## Fm-3m TiN(100) on I41/amd ThSiO4(110), fit 2
ML-r²SCAN+rVV10 with HSE06 band edges results
remark: this method failed a lab check
electron barrier: 1.58 eV